Sc2RhAl (Fm-3m) by ML-r2SCAN -> interband ε2 (1.5 eV) 11
SrRhAlN (P4/nmm) by ML-r2SCAN -> interband ε2 (1.5 eV) 9
Ca4Ag3Ga (Pmm2) by ML-r2SCAN -> interband ε2 (1.5 eV) 14
Sc2AgSn3 (I41/amd) by ML-r2SCAN -> interband ε2 (1.5 eV) 29
Mg5Au4Mn4 (I4/m) by ML-r2SCAN -> interband ε2 (1.5 eV) 27
Cr3Ni13RhW3 (P-6m2) by ML-r2SCAN -> interband ε2 (1.5 eV) 44
Ti2TaRu (P4/mmm) by ML-r2SCAN -> interband ε2 (1.5 eV) 26
Hf7Ni2Si2 (Imm2) by ML-r2SCAN -> interband ε2 (1.5 eV) 23